Learned estimates of DFT results for real and hypothetical materials

At the ML model of a dielectric-dependent hybrid+SOC level, the LaGaₓY₁₋ₓO₃ (x = 0.5)/BaₓPb₁₋ₓTiO₃ (x = 0.5) interface on a (001) SrSnO₃ substrate (remark: this method failed a lab check) shows a VBM of LaGa₀.₅Y₀.₅O₃ relative to Ba₀.₅Pb₀.₅TiO₃ of -0.86 eV.
According to ML-r²SCAN+rVV10, a CaSb₂O₆ (101̄1) (P3̄1m)/SiO₂ (011̄1) (P3₂21) junction (remark: this method failed a lab check) has a work per unit area to separate the interface into two free surfaces of 1.93 J/m^2.
At the ML-r²SCAN+rVV10 level, amorphous TaHfOx (Ta:Hf = 96:4) (remark: a learned potential made the glass) shows a ρ of 7.56 g/cm^3.
According to ML-r²SCAN+rVV10, amorphous ZrTiBOx (Zr:Ti:B = 53:30:17) (remark: a learned potential made the glass) has a ρ of 4.60 g/cm^3.
According to ML-DFT-r2SCAN, the (110) tetragonal Ta₄W₂Mo₃ surface (space group I4/mmm, tetragonal) has a work function φ of 4.73 eV.
According to ML-r²SCAN+rVV10 with HSE06 band edges, CuZn (110) on BaO-ended BaZrO₃ (001) has a Schottky barrier to the conduction band of 1.88 eV.
According to ML-DFT-r2SCAN, tetragonal GdCu₄Al₈ (space group I4/mmm, tetragonal) has a G-modulus of 75 GPa.
According to ML-r²SCAN+U+rVV10, trigonal Sr₃Mn₂HfO₉ (space group P3̄m1, trigonal) has a K0 of 189 GPa.
According to ML-r²SCAN+U and PBEsol+U, monoclinic Sr₆Co₃BiO₁₂ (space group C2, monoclinic) has a static εr of 21.7.
According to ML-r²SCAN+rVV10, trigonal K₃LaNp₂Te₂S₄ (space group P3̄, trigonal) has an estimated energy band gap of 0.84 eV.
According to an ML model of a learned potential, amorphous Ge–Sb–Te–Se (10 at.% Ge, 11 at.% Sb, 55 at.% Te and 24 at.% Se) has a ρ of 5.31 g/cm^3.
According to ML-r²SCAN with HSE06's shift, amorphous Nb–Ga–Se (52 at.% Nb, 35 at.% Ga and 13 at.% Se) (remark: a learned potential made the glass; this method failed a lab check) has an estimated Tauc-plot optical bandgap of 2.60 eV.